{"compound": "LiInAs2O7", "space_group": "C2, monoclinic", "system": "(20-1) facet, from the bulk band edges", "method": "ML-DFT-r2SCAN", "IP [eV]": 8.7}
{"compound": "PtSiS", "space_group": "R3, rhombohedral", "system": "temperature: 300", "method": "ML-r2SCAN+rVV10", "κ_L (avg., isotopically pure, 300 K, r2SCAN-BTE) [W m⁻¹ K⁻¹]": 37}
{"compound": "interface of MgS with Ga0.3125Al0.6875As, strained to GaAs (001)", "method": "ML-HSE06 + spin-orbit coupling", "remark": "this method failed a lab check", "hole barrier from MgS into Al0.6875Ga0.3125As [eV]": -2.3}
{"compound": "Ca3Y2UP6", "space_group": "C2/m, monoclinic", "method": "ML-r2SCAN+rVV10", "electron effective mass m* [mₑ]": 9}
{"compound": "amorphous W69Y19Zr12", "method": "ML-DFT-r2SCAN", "remark": "a learned potential made the glass", "ρ [g/cm³]": 13.0}
{"compound": "BaCdP", "space_group": "C2/m, monoclinic", "method": "ML-r2SCAN+rVV10", "bulk elastic modulus [GPa]": 41}
{"compound": "Ge6OC", "space_group": "P-31c", "system": "(10-13) surface", "method": "ML-DFT-r2SCAN", "vacuum work function [eV]": 4.9}
{"compound": "CuAlTi4Se8", "space_group": "P4122, tetragonal", "method": "ML-DFT-HSE06", "estimated band gap E_g [eV]": 0.8}
{"compound": "LaCu2InO5", "space_group": "P1, triclinic", "method": "ML-r2SCANh", "ε_∞": 5.1}
{"compound": "Pb (111) on a Zr-terminated orthorhombic perovskite-structured CaZrO3 (010) substrate", "method": "ML-r2SCAN+rVV10 with HSE06 band edges", "E_c − E_F at the interface [eV]": 2.2}
{"compound": "cubic PbSe (110)/tetragonal AcOCl (001) interface", "method": "ML-r2SCAN+rVV10 with HSE06 band edges", "hole barrier from PbSe into AcOCl [eV]": 2.9}
{"compound": "amorphous As6Se82P12", "method": "ML-r2SCAN with HSE06's shift", "remark": "a learned potential made the glass; this method failed a lab check", "estimated optical band gap (Tauc) [eV]": 1.5}
{"compound": "Sc5Ru6Si", "space_group": "Immm, orthorhombic", "method": "ML-DFT-r2SCAN", "estimated band gap E_g [eV]": 0.0}
{"compound": "Li3YbAlNi3Ge", "space_group": "Pmmm, orthorhombic", "method": "ML-DFT-r2SCAN", "ρ(300 K) [μΩ cm]": 17}
{"compound": "ZnTaAsO6", "space_group": "P2/m, monoclinic", "method": "ML-DFT-HSE06", "ε_∞": 4.2}
{"compound": "W", "space_group": "Pm-3n", "system": "dilute Sr solute", "method": "ML-DFT-r2SCAN", "solution energy relative to the elemental solute [eV]": 6.5}